ML-r²SCAN predicts that HfNiRhPt (P2/m) has an absorptive part of the interband relative permittivity at 1.5 eV of 23.2.

ML-r²SCAN predicts that Ca₂AgN₅ (I4mm) has an absorptive part of the interband relative permittivity at 1.5 eV of 7.7.

ML-r²SCAN+rVV10 gives Tl₃InBi₅ (P6̄2m) an absorptive part of the interband relative permittivity at 1.5 eV of 36.2.

ML-r²SCAN predicts that ScCu2Ga2 (P4/nmm) has an absorptive part of the interband relative permittivity at 1.5 eV of 15.7.

ML-r²SCAN predicts that Ca₄Cu₂Zn₃ (C2/m) has an absorptive part of the interband relative permittivity at 1.5 eV of 15.4.

ML-r²SCAN predicts that HfPt4Al (P4/mmm) has an absorptive part of the interband relative permittivity at 1.5 eV of 20.2.

ML-r²SCAN gives KLu₄AlGa₁₂ (Im3̄m) an absorptive part of the interband relative permittivity at 1.5 eV of 40.1.

ML-r²SCAN predicts that AgCoNiZn (F4̄3m) has an absorptive part of the interband relative permittivity at 1.5 eV of 23.1.

ML-r²SCAN gives CaAg₅In₇ (P2₁/c) an absorptive part of the interband relative permittivity at 1.5 eV of 35.8.

ML-r²SCAN+rVV10 gives Sr3H2Sb4 (C2/m) an absorptive part of the interband relative permittivity at 1.5 eV of 11.7.

ML-r²SCAN predicts that SrZnInGe₂ (I4̄m2) has an absorptive part of the interband relative permittivity at 1.5 eV of 22.5.

ML-r²SCAN gives SrMgIn₂ (Cmcm) an absorptive part of the interband relative permittivity at 1.5 eV of 27.8.

ML-r²SCAN gives Hf₂PtAs (P2₁/m) an absorptive part of the interband relative permittivity at 1.5 eV of 18.1.

ML-r²SCAN predicts that HfV₄W₃ (P4/mmm) has an absorptive part of the interband relative permittivity at 1.5 eV of 24.4.

ML-r²SCAN+rVV10 gives Sc₃MnZnSb₄ (R3̄m) an absorptive part of the interband relative permittivity at 1.5 eV of 16.4.

ML-r²SCAN gives Mg₂La₃ (I4/mmm) an absorptive part of the interband relative permittivity at 1.5 eV of 31.1.